Surrogate-model predictions for real and hypothetical materials (not first-principles results)

## NiHfN2 (I4_1/amd), point defect C(N)
ML-HSE06 results
remark: further charges may be stable
acceptor ionization energy (1-/0): 0.43 eV

## Lu11Y5O24 (P1), point defect N(O)
ML-HSE06 results
remark: further charges may be stable
acceptor ionization energy (1-/0): 2.22 eV

## Sr3AlAs3 (Cmce), point defect C(As)
ML-HSE06 results
remark: further charges may be stable
acceptor ionization energy (1-/0): 0.45 eV

## NaCu2NbS4 (Ama2), point defect V(Na)
ML-DD-RSH-CAM results
remark: further charges may be stable
acceptor ionization energy (1-/0): 0.58 eV